RbBaYWO6 (space group P4/nmm) / ML-DFT-HSE06 / electronic permittivity: 4.1